These calculated values have been blurred a little, so none is exact.

At the approximate HSE06 + spin-orbit coupling level, the shift of the electron barrier for the phosphorus impurity occupying silicon site 8 in plane 4, surrounded by 4 Si, at an amorphous Ti0.50Si0.50 contact on silicon (wide sample 1) is about -0.3 eV.
We report the approximate HSE06 hybrid DFT segregation energy (from the interior of In0.5Ga0.5P) for C in place of As or P at the interface of In0.5Ga0.5P on GaAs(001) (1.56×10¹⁴ per cm²) as about -0.32 eV.
Applied to interstitial oxygen (O_i) diffusion in hcp ruthenium metal (P63/mmc), approximate r2SCAN meta-GGA gives the migration barrier (along [0 0 1]) as about 0.79 eV.
The approximate r2SCAN+rVV10 with HSE06 band edges result for the valence offset (film less substrate) of the TiO2(100) (P42/mnm)/MgTe(10-10) (P63mc) heterointerface is about -2.4 eV.
The approximate HSE06 hybrid DFT result for the migration barrier (along [1 0 0]) of Al migration by the interstitial mechanism in HfZrO4 (Pc, ordered ferroelectric, charge +3) is 2.25 eV.
Approximate r2SCAN+rVV10 with HSE06 band edges predicts the conduction offset (film less substrate) for the MgAl2Se4(0001) (R-3m)/Bi2Te2Se(0001) (R-3m) heterointerface to be 1.6 eV.
For the metastable transition level above valence band (+2/+1) for an arsenic–arsenic defect pair (As_Si–As_Si) in α-quartz silicon dioxide (P3221), the approximate r2SCAN meta-GGA value is about 1.65 eV.
Going by approximate r2SCAN meta-GGA, the top of the highest hop in which the guest moves for In migration by the vacancy mechanism in Ag (Fm-3m, fcc, on Ag's site, paired with a vacancy of Ag) should be about 0.59 eV.
Approximate HSE06 hybrid DFT predicts the binding energy (positive if they attract) (Fermi level at mid-gap) for a calcium–vacancy defect pair (Ca_Ga–V_O) in beta-gallium(III) oxide (C2/m) to be 0.8 eV.
The predicted binding energy (positive if they attract) (Be_Al(-1) + v_As(+3) → Be_Al–v_As(+2)) for Be on Al's site next to a vacancy of As in zinc-blende AlAs (F-43m), using approximate r2SCAN meta-GGA, is 1.47 eV.
With exchange and correlation described by approximate HSE06 hybrid DFT, the transition level above valence band (0/-1) for Mg on Si's site next to a vacancy of O in alpha-quartz SiO2 (P3221) is 4.7 eV.
Entry for interfacial N-site C in the In0.25Ga0.75N/GaN(0001) heterostructure (2.85×10¹⁴ per cm²): approximate HSE06 hybrid DFT partition energy (inside In0.25Ga0.75N less inside GaN) = about -0.10 eV.
If you need the work of separation for In(101) bonded to NaF(110) (remark: this method failed a lab check: a work of adhesion's change between two substrates), approximate r2SCAN+rVV10 gives 0.5 J/m².
The approximate r2SCAN meta-GGA result for the solute-vacancy binding energy (positive if they attract) of Cr migration by the vacancy mechanism in Al (Fm-3m, fcc, on Al's site, paired with a vacancy of Al) (remark: The lowest form has the vacancy as far from the guest as the definition allows, so they may repel, and be kept together only by the definition) is about 0.0 eV.
